Approximate values: calculated results with some random noise added.

Method: approximate DFT-HSE06; property: pair binding energy for neutral defects (> 0 is attractive); structure: the Mg_Ga–Te_P pair in zinc-blende gallium(III) phosphide; value: about 2.2 eV.
Approximate DFT-HSE06 pair binding energy for neutral defects (> 0 is attractive) for the S_Si–Si_i pair in diamond cubic elemental silicon (remark: S_Si–Si_i(0) has rearranged away from the named sites): about 3.74 eV.
The table lists the approximate DFT-r2SCAN work per unit area to separate the interface without relaxation for a largely disordered AlPd gate electrode on a-Al2O3, interfacial oxygen 7 nm⁻² (remark: a learned potential made the glass) as 4.3 J/m2.
This section concerns the Zr_Hf–Cu_i pair in monoclinic hafnium dioxide, whose ε(2+/+) − Ev in approximate DFT-HSE06 is about 2.13 eV.
The segregation energy E_seg from the InP interior for substitutional Mn on the Al or In site at the In0.5Al0.5As/InP(001) heterointerface (1.43×10¹⁴ per cm²), according to approximate DFT-HSE06, is about 0.0 eV.
The entry for diffusion of Ti-site Ge via Ti vacancies in tetragonal titania (#136, rutile, net charge -4) records the approximate DFT-r2SCAN max. ETS over solute jumps as 1.7 eV.
The value we adopt for the approximate DFT-HSE06 pair binding energy for neutral defects (> 0 is attractive) of the Li_Zn–Si_Zn pair in wurtzite zinc(II) oxide (remark: a level of Li_Zn(0) may be missing; Li_Zn probably holds its hole too weakly here) is 3.45 eV.
We report the approximate DFT-r2SCAN ε(-/4-) − Ev for the Ta_Hf–Y_Hf pair in monoclinic hafnium zirconate (#7, an ordered alloy) (remark: some electrons of Ta_Hf–Y_Hf(-4) may be the host's own) as 4.37 eV.
The approximate DFT-r2SCAN value of the barrier to migration in the [1 0 0] direction for Au migration by the interstitial mechanism in HfZrO4 (Pc, ordered ferroelectric, charge -1) (remark: In r2SCAN a form with the displaced host atom further from the guest, or the host further rearranged, lies up to 0.1 eV below the lowest compact form) is 0.89 eV.
The approximate DFT-r2SCAN data give the segregation energy E_seg from the GaAs interior for Al0.5Ga0.5As on GaAs(001) with F incorporated interstitially at the interface (1.56×10¹⁴ per cm²) as about -0.86 eV.
Evaluating the segregation energy from bulk Si for boron occupying germanium or silicon sites at the interface of silicon grown on (001)-oriented Si0.75Ge0.25 (1.66×10¹⁴ per cm²) (remark: the alloy is an ordered stand-in) with approximate DFT-HSE06 gives -0.1 eV.
The approximate r2SCAN (VASP, relaxed) prediction for the dopant segregation energy referenced to the bulk of the Se-doped a-Ti0.50Si0.50/Si contact (sample 11, dopant on Si site 8 in the film, coordination 7 Ti + 2 Si) is -1.2 eV.
We consider He interstitial migration in cubic magnesia (#225, rock-salt, net charge 0), for which the approximate DFT-HSE06 Em (3D) is 0.62 eV.
The approximate DFT-r2SCAN functional places the segregation energy from bulk Ge for H as an interstitial at the interface of GaAs on Ge(001) (0.78×10¹⁴ per cm²) (remark: another sort of site lies lower) at -0.17 eV.
The approximate DFT-HSE06 Em (3D) for Zr interstitial migration in tetragonal strontium titanium oxide (#140, tetragonal, net charge +4) is 2.8 eV.
With the approximate DFT-HSE06 functional, the ε(0/-) − Ev for Hf on Al's site next to Zr on Al's site in alpha-Al2O3 (R-3c) works out to about 6.3 eV.
System: Fe-doped Ni at 600 K; functional: approximate DFT-r2SCAN; GB segregation energy at the energetically preferred site: about -0.16 eV.
For Cl as an interstitial at the interface of In0.5Al0.5P on In0.5Ga0.5P(001) (1.55×10¹⁴ per cm²), the energy of an interstitial at the interface relative to the main interface site at the approximate DFT-r2SCAN level of theory is about 0.06 eV.
